According to ML-HSE, Na₅VWSe₈ [C2/c, #15] has an estimated E_gap of 1.43 eV.
At the ML-r²SCAN level, Ba3Cr2MoN10 [P3112] shows a formation energy from the elements of -0.65 eV per atom.
According to ML-r²SCAN with HSE06 band edges, TaSi₂/β-Ga₂O₃ (100) (remark: this method failed a lab check) has an n-type Schottky barrier height of 0.38 eV.
At the ML-r²SCAN level, Sr₂Co₂AgSbO₉ [P2₁/c, #14] (at a temperature of 300 K) shows an isotopically pure lattice thermal conductivity of 3.6 W m⁻¹ K⁻¹.
According to ML-r²SCAN, ScGa/CdZnTe₂ (001) has an interfacial energy of -0.31 J m-2.
According to ML-r²SCAN, the (110) surface of Pd2Ge3O10 [C2/m] has a surface formation energy of 1.23 J m-2.
According to ML-r²SCANh, Zr₂N₂Se [P6₃/mmc, #194] (remark: without LO-TO splitting) has a highest-frequency Γ mode without LO–TO splitting of 643 cm-1.
At the ML-r²SCAN level, zirconium in hexagonal close-packed cobalt at 900 K shows a GB segregation free energy of -0.87 eV.
At the ML-r²SCAN level, BaHfWO₆ (0001) [P312, #149] (from the bulk band edges) shows an ionization energy of 4.66 eV.
At the ML-HSE06 on a learned potential's paths level, Al migration by the interstitial mechanism in Al2SbAs [P-4m2] (charge: 3, path: the easiest) shows a migration energy of 0.67 eV.
At the ML-r²SCAN level, La₅Ru₂Zr [I4/mcm, #140] shows an estimated E_gap of 0.00 eV.
At the ML-r²SCAN level, Zr₆Ru₅Al₇ [P6₃/mcm, #193] shows a shear modulus G of 74 GPa.
According to ML-HSE, SrMn₂N₂ [I4/mmm, #139] has a high-frequency dielectric constant of 8.4.
At the ML-r²SCAN+rVV10 level, Zn4InGaAg2S8 [I-42m] shows a bulk modulus of 74 GPa.
At the ML-r²SCAN level, rubidium chlorate (RbClO₃) [R3m, #160] shows an estimated E_gap of 5.74 eV.
At the ML-r²SCAN level, Y₄GaCBi [Cmcm, #63] shows a formation energy from the elements of -0.74 eV per atom.
According to ML-HSE06 + SOC, Hg0.5Zn0.5S/In0.3125Al0.6875As on Al0.5Ga0.5As0.75Sb0.25(001) (remark: this method failed a lab check) has a VBM of Hg₀.₅Zn₀.₅S relative to In₀.₃₁₂₅Al₀.₆₈₇₅As of -0.62 eV.
According to ML-r²SCAN+rVV10, Na3Cs2CuAs2 [P-42m] has a formation energy from the elements of -0.46 eV per atom.
At the ML-HSE06 + SOC level, the junction between In₀.₉₃₇₅Al₀.₀₆₂₅As₀.₁₈₇₅P₀.₈₁₂₅ and Hg₀.₅Zn₀.₀₆₂₅Mg₀.₄₃₇₅Se, strained to InP (001) (remark: this method failed a lab check) shows a CBM of Hg₀.₅Zn₀.₀₆₂₅Mg₀.₄₃₇₅Se relative to In₀.₉₃₇₅Al₀.₀₆₂₅As₀.₁₈₇₅P₀.₈₁₂₅ of -0.39 eV.
At the ML-r²SCAN+rVV10 level, a film of Pt₃Sn (111) on MgGa₂O₄ (001) (remark: this method failed a lab check) shows a work of separation of 0.86 J m-2.
According to ML-r²SCAN, Ta₃P (021) [Cmcm, #63] has a vacuum work function of 4.13 eV.
At the ML-r²SCAN+rVV10 with HSE06 band edges level, the RhTe₂–Bi₂Se₃ monolayer interface (remark: this method failed a lab check) shows an n-type Schottky barrier height of -0.38 eV.
According to ML-r²SCAN+rVV10 with HSE06 band edges, interstitial H in Ba₄As₂Se [Pnma, #62] (under the most favorable growth conditions for the defect) (remark: further charges may be stable) has a defect formation energy E^f for a mid-gap Fermi level of 0.80 eV.
At the ML-RPBE level, Ba₃HfO₅ (001) [I4/mcm, #140] shows a N adsorption energy (RPBE) of 1.24 eV.
According to ML-HSE, ScZrCoNiAs₂ (022̄1) [R3m, #160] (from the bulk band edges) has an ionization energy of 4.16 eV.
According to ML-r²SCAN+rVV10, a film of NiAl (110) on MgF₂ (100) (remark: this method failed a lab check) has a work of separation of 0.29 J m-2.
According to ML-r²SCAN+rVV10, ordered Cs₀.₅K₀.₅OH [I4/mcm, #140] has an electron effective mass m* of 0.44 mₑ.
At the ML-r²SCAN level, NbZr₆Ti [Amm2, #38] shows an estimated E_gap of 0.00 eV.
According to ML-r²SCAN with HSE06 band edges, a Mg atom occupying a Li lattice site in Li₃NO₄ [Pmn2₁, #31] (remark: further charges may be stable) has a donor level (+1/0) above Ev of 5.00 eV.
At the ML-r²SCAN with hybrid band edges level, amorphous Sc0.8Nd0.2O1.29N0.14 on GaN (remark: a learned potential made the glass; this method failed a lab check; 4f levels left out) shows a conduction band offset (CBO, Sc₀.₈Nd₀.₂O₁.₂₉N₀.₁₄ relative to GaN) of 1.53 eV.
At the ML-r²SCAN level, Nb₆Si [C2/m, #12] shows a formation energy from the elements of -0.20 eV per atom.
According to ML-r²SCAN, CaMgAlSbN₄ (103̄) [Pc, #7] has an ionization energy of 4.13 eV.